Surrogate-model predictions

* β-Ga2O3, Zn in place of one Ga atom next to interstitial Cr: ML-HSE06 (remark: shallow levels aren't counted) charge transition level (+2/+1) below the conduction band minimum 2.32 eV
* HfO2 (space group Pca21), B substituting Hf and migrating via a Hf vacancy in charge state -5, polar orthorhombic: ML-predicted r2SCAN migration energy 2.19 eV
* Si (space group Fd-3m), interstitial Zr [+2], diamond-cubic: ML-r2SCAN activation energy for migration 1.87 eV
* 4H-SiC, Sb substituting for C as a nearest neighbour of the Be-on-Si substitution: surrogate HSE06 binding energy associated with Be_Si(0) + Sb_C(+1) → Be_Si–Sb_C(+1) 2.77 eV
* bixbyite In2O3 (space group Ia-3), B_In-Fe_i complex: ML-HSE06 (remark: shallow levels aren't counted) +2/+1 thermodynamic level below the CBM 0.52 eV
* wurtzite AlN (space group P63mc), As_N-V_N pair: estimated HSE06 binding energy (positive if they attract) (Fermi level at mid-gap) 0.6 eV
* α-quartz SiO2, C on Si's site next to interstitial Li: ML-HSE06 binding energy (positive if they attract) (between neutral defects) 1.89 eV
* zinc-blende GaP, N on P moving with a neighbouring V_P [-3]: estimated r2SCAN migration barrier 3.03 eV
* α-Al2O3, Na_Al-O_i complex: ML-estimated HSE06 (remark: shallow levels aren't counted) position of the +2/+1 level above the VBM 0.4 eV
* SrTiO3, interstitial P [-1], tetragonal: ML-predicted HSE06 migration enthalpy 1.24 eV
* h-BN (space group P63/mmc), interstitial Cl atom in the first coordination shell of the N interstitial: surrogate HSE06 energy released by the reaction Cl_i(+1) + N_i(-1) → Cl_i–N_i(0) 3.55 eV
* monoclinic ZrO2, Ge-on-Zr substitution and the Mn_i defect side by side: ML-estimated HSE06 binding energy (positive if they attract) (Ge_Zr(0) + Mn_i(+3) → Ge_Zr–Mn_i(+3)) 0.91 eV
* wurtzite ZnO, interstitial In atoms with charge +3: ML-predicted r2SCAN migration barrier 1.1 eV
* zinc-blende GaAs, missing Ga atom beside P in place of one Ga atom: surrogate HSE06 (remark: shallow levels aren't counted) energy of the +1/0 transition above the valence band top 0.04 eV
* rutile GeO2, carbon atom occupying an oxygen site next to gallium substituting for germanium: ML-estimated HSE06 (remark: shallow levels aren't counted) E(-1/-2) − E_VBM 2.91 eV
* 2H-WSe2 (space group P63/mmc), Ta on W's site next to Ti on W's site: ML-estimated HSE06 binding energy for all-neutral constituents 0.09 eV